ML estimates for possibly hypothetical materials.

[ML-hybrid DFT (HSE06)] V2PdCa2O8(010) surface [P2_1/c], from the bulk band edges: IP = 7.48 eV
[ML-r2SCAN+rVV10] MoMgF8(001) surface [P-42_1m], from the bulk band edges: IP = 10.36 eV
[ML-hybrid DFT (HSE06)] BaWN3 [P1], (100) surface, from the bulk band edges: IP = 3.81 eV
[ML-hybrid DFT (HSE06)] NaTaS2 [P63/mmc], (10-10) surface, from the bulk band edges: IP = 3.68 eV
[ML-DFT (r2SCAN)] V3RuO9(010) surface [Cc], from the bulk band edges: IP = 7.00 eV
[ML-DFT (r2SCAN)] Sc15GeC2N17 [Pa-3], (201) surface, from the bulk band edges: IP = 3.86 eV
[ML-hybrid DFT (HSE06)] ZnCd5O6(10-1) surface [C2/m], from the bulk band edges: IP = 5.54 eV
[ML-DFT (r2SCAN)] ZnGeAsSb(011) surface [I2_12_12_1], from the bulk band edges: IP = 4.32 eV
[ML-DFT (r2SCAN)] strontium chromate(VI) [Pnma], (210) surface, from the bulk band edges: IP = 8.00 eV
[ML-DFT (r2SCAN)] BeNa2SiSe4(100) surface [C2/c], from the bulk band edges: IP = 5.15 eV
[ML-hybrid DFT (HSE06)] calcium monoselenide(100) surface [Fm-3m], from the bulk band edges: IP = 5.19 eV
[ML-hybrid DFT (HSE06)] Se6PCl17 [C2], (110) surface, from the bulk band edges: IP = 7.34 eV
[ML-r2SCAN+rVV10] ZnMn8BaGe7Te17(111) surface [C2/c], from the bulk band edges: IP = 4.63 eV
[ML-hybrid DFT (HSE06)] RhBiLi4O6(20-1) surface [C2], from the bulk band edges: IP = 5.88 eV
[ML-DFT (r2SCAN)] SrAgOF [P4/nmm], (102) surface, from the bulk band edges: IP = 4.23 eV
[ML-hybrid DFT (HSE06)] SnSr3SeS3(211) surface [Pm-3m], from the bulk band edges: IP = 3.37 eV